Surrogate-model predictions

crystal  functional  remark  result
Cmcm ScGe2(021) on Fdd2 Au2O3(110)  ML-estimated r2SCAN+rVV10  this method failed a lab check: work of separation  work per unit area to separate the interface into two free surfaces 4.5 J/m^2
hexagonal Zr (10-10)/ilmenite-type CaSnO3 (01-12) stack  ML-estimated r2SCAN+rVV10  this method failed a lab check: work of separation  work per unit area to separate the interface into two free surfaces 3.4 J/m^2
Be(0001) on Zr-ended ZrB2(0001) (aluminium diboride structure)  ML-estimated r2SCAN+rVV10  this method has passed no lab check, and failed one on pairs that react  reversible work per unit area to separate the interface into two free surfaces 3.9 J/m^2
I4/mmm ZrH2(101) on Fm-3m NdSe(100)  ML-estimated r2SCAN+rVV10  -  work per unit area to separate the interface into two free surfaces 1.2 J/m^2
Ba (110)/ReB2 (11−20) interface  ML-estimated r2SCAN+rVV10  this method has passed no lab check, and failed one on pairs that react  reversible work per unit area to separate the interface into two free surfaces 2.4 J/m^2
Pb (111)/O-ended PdCoO2 (0001) interface  ML-estimated r2SCAN+rVV10  this method has passed no lab check, and failed one on pairs that react  reversible work per unit area to separate the interface into two free surfaces 2.5 J/m^2
I4/mmm NbPd3(112) on I-42d CuInSe2(101)  ML-estimated r2SCAN+rVV10  this method failed a lab check: work of separation  work per unit area to separate the interface into two free surfaces 1.9 J/m^2
orthorhombic InPO4 (011)/cubic AlP (100) stack  ML-estimated r2SCAN+rVV10  -  work per unit area to separate the interface into two free surfaces 2.2 J/m^2
ZrSi2-type HfGe2 (010)/monoclinic TiS3 (001) stack  ML-estimated r2SCAN+rVV10  this method failed a lab check: work of separation  work per unit area to separate the interface into two free surfaces 1.7 J/m^2
tetragonal BaTiO3 (110)/orthorhombic Sb2Se3 (101) stack  ML-estimated r2SCAN+rVV10  -  work per unit area to separate the interface into two free surfaces 0.5 J/m^2
orthorhombic LaInO3 (110)/orthorhombic Ta3N5 (110) stack  ML-estimated r2SCAN+rVV10  -  work per unit area to separate the interface into two free surfaces 2 J/m^2
orthorhombic PbZrO3 (001)/cubic AlAs (110) stack  ML-estimated r2SCAN+rVV10  -  work per unit area to separate the interface into two free surfaces 1.3 J/m^2
rhombohedral MoB2 (10-14)/δ-UO3 (110) stack  ML-estimated r2SCAN+rVV10  this method failed a lab check: work of separation  work per unit area to separate the interface into two free surfaces 1.6 J/m^2
hexagonal NbAu2 (10-10)/tetragonal CsN3 (110) stack  ML-estimated r2SCAN+rVV10  this method failed a lab check: work of separation  work per unit area to separate the interface into two free surfaces 0.4 J/m^2
Al3Sc (111)/MoSi2 (101) interface  ML-estimated r2SCAN+rVV10  this method has passed no lab check, and failed one on pairs that react  reversible work per unit area to separate the interface into two free surfaces 2.8 J/m^2
Be (0001)/TaN-ended Ta2N (10−11) interface  ML-estimated r2SCAN+rVV10  this method has passed no lab check, and failed one on pairs that react  reversible work per unit area to separate the interface into two free surfaces 2.7 J/m^2
Au (111)/VSi2 (11−21) interface  ML-estimated r2SCAN+rVV10  this method has passed no lab check, and failed one on pairs that react  reversible work per unit area to separate the interface into two free surfaces 2.6 J/m^2
cubic NdSe (100)/monoclinic Ba2Bi2O5 (011) stack  ML-estimated r2SCAN+rVV10  this method failed a lab check: work of separation  work per unit area to separate the interface into two free surfaces 1.1 J/m^2
Ga (010)/corundum-structured Al2O3 (0001) interface  ML-estimated r2SCAN+rVV10  this method failed a lab check: a work of adhesion's change between two substrates  reversible work per unit area to separate the interface into two free surfaces 0.9 J/m^2
P63/mcm Mn5Ge3(10-10) on Pnma CoB(001)  ML-estimated r2SCAN+rVV10  -  work per unit area to separate the interface into two free surfaces 3.3 J/m^2
tetragonal FePd (001)/CsCl-type NdZn (100) stack  ML-estimated r2SCAN+rVV10  -  work per unit area to separate the interface into two free surfaces 3.5 J/m^2
bcc Ta (110)/cubic ZrB12 (110) stack  ML-estimated r2SCAN+rVV10  -  work per unit area to separate the interface into two free surfaces 5.5 J/m^2
Ag(001) on WSi2(110) (molybdenum disilicide structure)  ML-estimated r2SCAN+rVV10  this method has passed no lab check, and failed one on pairs that react  reversible work per unit area to separate the interface into two free surfaces 2.3 J/m^2
TiSi2 (111) (Fddd)/orthorhombic Ir2Si (100) stack  ML-estimated r2SCAN+rVV10  -  work per unit area to separate the interface into two free surfaces 4.5 J/m^2